Every entry in this file is a machine-learned estimate of what the listed functional would return, not a calculated or measured result. Some random noise has been added.

For an interstitial cobalt atom at the junction of Mo2C and Si(110) (remark: an idealized interface), the ML-r²SCAN solute segregation energy (energy with the dopant at its preferred interface site less that with it in the semiconductor) is about -2.15 eV.
In this work, the binding energy E_b for neutral defects (isolated defects minus complex) for C on Ge's site next to interstitial Mn in zinc-blende SiGe (F-43m, an ordered alloy) at the ML-HSE06 level is 0.8 eV.
Density functional theory with ML-HSE06 puts the complex binding energy for neutral pair from neutral constituents (energy cost of separating the pair) for O on Si's site next to interstitial Pd in zinc-blende SiGe (F-43m, an ordered alloy) at 1.6 eV.
With exchange and correlation described by ML-r²SCAN, the relaxed separation energy per unit area for Mo(110) deposited over 1.3e15 sulfur atoms per square centimetre on bixbyite-structured Sc2O3(110) (remark: not checked against measurements) is 0.0 J m⁻².
ML-HSE06 puts the trap binding energy (last interstitial only, all species neutral, positive if trapped) for the defect in germanium made by adding a single chlorine interstitial to the vacancy-centred Al3V cluster at 4.3 eV.
This section concerns a silver interstitial adjacent to nitrogen at the arsenic position in zinc blende AlAs (F4̄3m, No. 216), whose pairing energy for neutral pair from neutral constituents (isolated defects minus complex) in ML-HSE06 is about 0.5 eV.
With ML-r²SCAN, the work of adhesion (energy per area to part the interface into relaxed surfaces, leaving the impurity where the energy is lower) for the interface between TiN(001) and FeB-structured HfSi(111) containing chlorine at 11.4 atoms per nm² (remark: not checked against measurements) is about 0.4 J m⁻².
For the dopant-decorated vacancy S2Ge2V in diamond cubic Si (Fd-3m) (remark: all defects neutral), the ML-HSE06 overall binding energy is 6.9 eV.
